1. Ta4Nb4Rh in I4/mmm: ML-r2SCAN meta-GGA resistivity at 300 K 18.5 μΩ cm
2. BaPt2Sn2 in C2/m, neutral V_Ba defect, Ba-rich growth conditions: ML-r2SCAN meta-GGA defect formation energy 3.67 eV
3. non-crystalline Te37Se63: ML-r²SCAN with HSE06's shift (remark: a learned potential made the glass; this method failed a lab check) predicted Tauc gap 0.86 eV
4. AlIn3As3P in P-4: ML-HSE06+D3 electronic permittivity 10.0
5. Ga0.5In0.5As/Al0.375In0.625As on a (001) GaAs0.125Sb0.875 substrate: ML-HSE06+SOC (remark: this method failed a lab check) electron barrier from the first layer into the second 0.37 eV
6. amorphous Ag26Te47Se23S4: ML-r²SCAN+rVV10 (remark: a learned potential made the glass) Young's modulus 29.5 GPa
7. Li3Sm4HO8 in Pna21: ML-r2SCAN meta-GGA static permittivity 19.4
8. Sr7NiIr2O12 in R32: ML-r²SCAN+U shear modulus 53 GPa